Neural-network predictions for known or invented materials (not simulated directly)

formula & symmetry & system & theory & remark & valence band maximum below the vacuum level [eV] \\
\hline
Cd$_3$Te$_2$Se & Cc, #9 & (101) face & ML-r2SCAN+rVV10 & - & 5.7 \\
SrMg$_6$O(PO$_4$)$_4$ & R-3m, #166 & (10-11) face & ML-r2SCAN & - & 5.8 \\
OsGeSeMg & Pnma, #62 & (201) face & ML-r2SCAN & - & 4.5 \\
La2Bi14TeSe7S16 & R3m & (13-41) surface & ML-r2SCAN+rVV10 & - & 5.2 \\
Ac$_2$NiGeO$_6$ & R-3, #148 & (10-14) face & ML-r2SCAN & - & 5.7 \\
Rb$_5$TbO$_4$ & Pmmn, #59 & (001) face & ML-r2SCAN & 4f levels left out & 1.8 \\
MgTa$_2$Co$_3$Sb$_3$ & Cc, #9 & (010) face & ML-r2SCAN & - & 4.2 \\
Sr$_{10}$ZrAl$_6$Si$_9$O$_{39}$ & Ia-3d, #230 & (110) face & ML-r2SCAN & - & 5.5 \\
CaMgSe$_2$ & P-4m2, #115 & (100) face & ML-r2SCAN+rVV10 & - & 5.8 \\
Cs$_2$CuCl$_3$ & C2/c, #15 & (20-1) face & ML-r2SCAN+rVV10 & - & 3.9 \\
Na$_2$MgSnS$_4$ & I-42m, #121 & (110) face & ML-r2SCAN+rVV10 & - & 4.8 \\
C2S3 & Pnma & (121) surface & ML-r2SCAN+rVV10 & - & 5.6 \\
In5As3S3 & Cm & (010) surface & ML-r2SCAN & - & 5.7 \\
nickel orthotitanate & Imma, #74 & (211) face & ML-r2SCAN & - & 5.5 \\
LiAsP2O7 & C2 & (100) surface & ML-r2SCAN+rVV10 & - & 7.3 \\
Ca$_3$Al$_2$Sn$_3$O$_{12}$ & P1, #1 & (101) face & ML-r2SCAN & - & 5.8 \\
barium ruthenium trioxide & P2, #3 & (101) face & ML-r2SCAN & - & 3.1 \\
Ba3TaF11 & Fmmm & (100) surface & ML-r2SCAN & - & 8.3 \\
Zn$_2$Si$_2$As$_3$P & C2, #5 & (101) face & ML-r2SCAN+rVV10 & - & 5.4 \\
lithium iron(III) diphosphate & C2, #5 & (011) face & ML-r2SCAN+U & - & 7.5 \\
Al$_4$In$_3$BiAs$_8$ & I-42d, #122 & (211) face & ML-r2SCAN+rVV10 & - & 5.2 \\
KCeAgSe$_3$ & Cmcm, #63 & (010) face & ML-r2SCAN+rVV10 & - & 3.6 \\
GdTe$_3$Pb$_6$I$_3$ & R-3m, #166 & (0001) face & ML-r2SCAN & - & 4.7 \\
AgLaO$_2$ & P2$_1$/c, #14 & (100) face & ML-r2SCAN & - & 5.0 \\